Surrogate-model predictions

Formula  Theory  Remark  Result
SrO (001) (rock salt type)–Na (110) interface  estimated r2SCAN+rVV10  this method failed a lab check: a work of adhesion's change between two substrates  separation work 0.37 J/m²
P63/mmc Tb(10-10) on P-6m2 ZrTe(10-11)  estimated r2SCAN+rVV10  -  ideal work of separation (W$_{sep}$) 2.21 J/m²
hexagonal Ho (0001) on top of L12 Ni$_{3}$Si (111)  estimated r2SCAN+rVV10  -  ideal work of separation (W$_{sep}$) 3.65 J/m²
monoclinic Nb$_{2}$Se (001) on top of fcc Th (110)  estimated r2SCAN+rVV10  -  ideal work of separation (W$_{sep}$) 1.81 J/m²
rhombohedral B$_{13}$C$_{2}$ (0001) on top of fcc Al (100)  estimated r2SCAN+rVV10  -  ideal work of separation (W$_{sep}$) 3.11 J/m²
Fm-3m Cu(111) on P-3m1 TiSe2(0001)  estimated r2SCAN+rVV10  -  ideal work of separation (W$_{sep}$) 1.31 J/m²
hexagonal PtSn (10-10) on top of cubic ScAl$_{3}$ (100)  estimated r2SCAN+rVV10  -  ideal work of separation (W$_{sep}$) 1.82 J/m²
fcc Pd (100) on top of hexagonal Ru (0001)  estimated r2SCAN+rVV10  -  ideal work of separation (W$_{sep}$) 4.42 J/m²
bcc V (111) on top of cubic Mo$_{3}$Ga (100)  estimated r2SCAN+rVV10  -  ideal work of separation (W$_{sep}$) 5.55 J/m²
Ti-terminated Ti$_{3}$SiC$_{2}$ (0001) (312 MAX type)–Cu (111) interface  estimated r2SCAN+rVV10  this method has passed no lab check, and failed one on pairs that react  separation work 4.14 J/m²
tetragonal Fe$_{2}$B (001) on top of cubic ScAl$_{3}$ (100)  estimated r2SCAN+rVV10  -  ideal work of separation (W$_{sep}$) 3.95 J/m²
OsO$_{2}$ (101) (rutile type)–Pt$_{3}$Sn (111) interface  estimated r2SCAN+rVV10  this method has passed no lab check, and failed one on pairs that react  separation work 1.93 J/m²
Cmcm NiB(110) on P63/mmc LiO(0001)  estimated r2SCAN+rVV10  this method failed a lab check: work of separation  ideal work of separation (W$_{sep}$) 1.09 J/m²
monoclinic Pd$_{5}$B$_{2}$ (100) on top of tetragonal VNi$_{3}$ (112)  estimated r2SCAN+rVV10  -  ideal work of separation (W$_{sep}$) 3.76 J/m²
P-3m1 Co2AlSi2(01-11) on Im-3m Fe(100)  estimated r2SCAN+rVV10  -  ideal work of separation (W$_{sep}$) 3.81 J/m²
hexagonal InN (0001)B on top of trigonal ZrS$_{2}$ (0001)  estimated r2SCAN+rVV10  -  ideal work of separation (W$_{sep}$) 0.41 J/m²